Neural-network predictions for materials that may not exist

[an ML model of a learned potential] a-Si3Sb: dens. = 4.20 g/cm³